Estimates, from a fitted model

Columns: ML-estimated formation energy [eV/atom]; ML-estimated Debye temperature [K]; ML-estimated rigidity modulus [GPa]
Sn₁.₂₄Ge₀.₇₆O₄: -1.98, 604, 111
ZnY₂F₈: -3.93, 397, 39.3
HfAl₀.₉Zn₂.₁: -0.40, 365, 70
AlGe₂H₄IO₈: -1.69, 346, 24.1
BiS₀.₈₄O₀.₁₆I: -0.47, 134, 13.5
Ho₃In₂: -0.53, 189, 27.3
BeMoO₄ (beryllium molybdate): -2.32, 396, 26.9
SmIO: -2.99, 202, 23.5